A fitted model's guesses:

* amorphous SiO2/HfO2 with an oxide layer of 75% Ga and 25% Rb: ML-r2SCAN meta-GGA (remark: a learned potential made the glass; this method failed a lab check; the HfO2 is largely crystalline) V_t shift -0.564 V
* amorphous Zn-Ca-O-N (cation ratio Zn:Ca = 88:12, N/(N+O) = 0.49): ML-r2SCAN+rVV10 (remark: a learned potential made the glass) ΔE_form -0.98 eV/atom